Estimated by a model fitted to DFT

{"compound": "anatase TiO2", "space_group": "I41/amd", "system": "P_Ti-Re_Ti pair", "method": "estimated HSE06", "fixed-charge binding energy for P_Ti(+1) + Re_Ti(+2) → P_Ti–Re_Ti(+3) [eV]": 0.1}
{"compound": "crystalline InGaZnO4, with Ga and Zn ordered in rows", "system": "nearest-neighbor pair of silicon at a zinc site and iodine substituting for oxygen", "method": "ML-HSE06", "equilibrium binding energy at the valence band's top [eV]": -1.58}
{"compound": "monoclinic ZrO2", "space_group": "P21/c", "system": "one Li atom in place of a host Zr atom in the first coordination shell of one Sc atom in place of a host Zr atom", "method": "ML-predicted HSE06", "remark": "shallow levels aren't counted", "energy of the -1/-2 transition above the valence band top [eV]": 1.42}
{"compound": "A-type La2O3", "system": "interstitial copper beside titanium at a lanthanum site", "method": "ML-predicted HSE06", "remark": "shallow levels aren't counted", "transition level for +4/+3 relative to the VBM [eV]": 0.5}
{"compound": "zinc-blende CdTe", "system": "interstitial K next to interstitial N", "method": "ML-HSE06", "binding energy in the neutral charge state [eV]": 1.55}
{"compound": "GaP", "space_group": "F-43m", "system": "N hopping via vacancies, zinc-blende, on P's site, paired with a vacancy of P, charge +3", "method": "ML-estimated r2SCAN", "migration enthalpy [eV]": 2.26}
{"compound": "Ge", "system": "+1 state of Mn(i), diamond-cubic", "method": "ML-estimated r2SCAN", "rate-limiting migration barrier [eV]": 0.38}
{"compound": "monoclinic HfO2", "system": "nearest-neighbor pair of a Cu atom at an interstitial site and Cd replacing a Hf atom", "method": "estimated HSE06", "remark": "shallow levels aren't counted", "transition level above valence band (-1/-3) [eV]": 5.25}
{"compound": "cubic ZnSe", "system": "interstitial Be next to interstitial Be", "method": "surrogate HSE06", "remark": "shallow levels aren't counted", "ε(+4/+2) measured down from the conduction band edge [eV]": 1.52}
{"compound": "zinc-blende GaAs", "system": "Si-on-Ga substitution in the first coordination shell of Hf on the Ga sublattice", "method": "ML-HSE06", "charge-conserving binding energy for Hf_Ga(+1) + Si_Ga(+1) → Hf_Ga–Si_Ga(+2) [eV]": -0.27}
{"compound": "zinc-blende InP", "space_group": "F-43m", "system": "As on the In site next to a C_P substitution", "method": "surrogate HSE06", "remark": "shallow levels aren't counted", "transition level above valence band (+1/0) [eV]": 0.98}
{"compound": "4H-SiC", "system": "interstitial Ti carrying total charge +4", "method": "ML-r2SCAN", "kinetic barrier to long-range diffusion [eV]": 2.78}
{"compound": "CaF2", "space_group": "Fm-3m", "system": "Sc_Ca–V_Ca complex with charge -1, fluorite-type", "method": "ML-r2SCAN", "rate-limiting migration barrier [eV]": 2.2}
{"compound": "sapphire (Al2O3)", "system": "single C atom replacing Al as a nearest neighbour of substitutional Fe on the Al site", "method": "estimated HSE06", "binding energy (positive if they attract) (C_Al(+1) + Fe_Al(0) → C_Al–Fe_Al(+1)) [eV]": 0.54}
{"compound": "diamond cubic Si", "space_group": "Fd-3m", "system": "interstitial F atom immediately neighbouring a single Cl atom replacing Si", "method": "ML-HSE06", "remark": "shallow levels aren't counted", "location of ε(+2/+1) above the valence band edge [eV]": 0.81}
{"compound": "wurtzite GaN", "space_group": "P63mc", "system": "F_N-Sn_Ga complex", "method": "ML-predicted HSE06", "remark": "shallow levels aren't counted", "ε(+3/+1) − E_V [eV]": 1.44}
{"compound": "rutile SnO2", "system": "nearest-neighbour configuration of a single Zn atom replacing Sn and one Na atom in an interstitial position", "method": "ML-estimated HSE06", "remark": "shallow levels aren't counted", "transition level for +1/0 relative to the VBM [eV]": 0.53}
{"compound": "bixbyite In2O3", "space_group": "Ia-3", "system": "Ti on In's site next to interstitial Cr", "method": "ML-estimated HSE06", "remark": "shallow levels aren't counted", "CBM-referenced depth of ε(+4/+3) [eV]": 1.63}
{"compound": "bixbyite Y2O3", "system": "nearest-neighbor pair of a Be atom occupying an Y site and an As_O substitution", "method": "ML-HSE06", "remark": "shallow levels aren't counted", "transition level above valence band (+2/0) [eV]": 2.56}
{"compound": "zinc-blende SiGe", "space_group": "F-43m", "system": "1NN complex of the H_i defect with the Sn-on-Si substitution, an ordered alloy", "method": "ML-HSE06", "binding energy (positive if they attract) (Fermi level at the conduction band's bottom) [eV]": 0.12}
{"compound": "WSe2", "space_group": "P63/mmc", "system": "Br migration by the interstitial mechanism, bulk 2H, charge -1", "method": "ML-predicted r2SCAN", "activation energy for migration [eV]": 1.2}
{"compound": "wurtzite AlN", "space_group": "P63mc", "system": "As on the N site paired with Ga replacing an Al atom", "method": "ML-predicted HSE06", "binding energy (positive if they attract) (between neutral defects) [eV]": 0.14}
{"compound": "ZnS", "space_group": "F-43m", "system": "migration of interstitial Mo, zinc-blende, charge +2", "method": "ML-estimated HSE06", "hopping barrier for long-range diffusion [eV]": 1.12}
{"compound": "h-BN", "system": "Si_B-K_i pair", "method": "ML-predicted HSE06", "remark": "shallow levels aren't counted", "transition level above valence band (+2/+1) [eV]": 2.35}
{"compound": "SiO2", "space_group": "P3221", "system": "diffusing Fe interstitials in the 0 charge state, α-quartz", "method": "estimated r2SCAN", "migration barrier [eV]": 0.25}
{"compound": "HfZrO4", "space_group": "Pc", "system": "Ca_Hf substitution next to an extra, interstitial F atom, an ordered alloy", "method": "surrogate HSE06", "association energy for Ca_Hf(0) + F_i(0) → Ca_Hf–F_i(0) [eV]": 1.39}
{"compound": "Si2N2O", "space_group": "Cmc21", "system": "Sr on the Si sublattice adjacent to one Si atom in an interstitial position", "method": "ML-HSE06", "binding energy for Sr_Si(-2) + Si_i(-2) → Sr_Si–Si_i(-4) [eV]": -1.06}
{"compound": "rock-salt TiC", "system": "Re_Ti + V_Ti complex", "method": "surrogate r2SCAN", "migration enthalpy [eV]": 5.08}
{"compound": "hafnon, HfSiO4", "system": "single Ti atom replacing Hf next to Ta substituting for Si", "method": "ML-estimated HSE06", "remark": "shallow levels aren't counted", "-1/-2 transition level relative to the CBM (downward) [eV]": 1.07}
{"compound": "wurtzite ZnO", "system": "Ga_Zn-N_i complex", "method": "ML-estimated HSE06", "E_B (neutral) [eV]": 1.6}
{"compound": "2H-WS2", "system": "empty W lattice site paired with one Ge atom in place of a host W atom at nearest-neighbour distance", "method": "ML-HSE06", "binding energy (positive if they attract) (between neutral defects) [eV]": 0.63}
{"compound": "BAs", "space_group": "F-43m", "system": "Au migration by the interstitial mechanism, zinc-blende, charge -1", "method": "surrogate HSE06", "rate-limiting migration barrier [eV]": 1.35}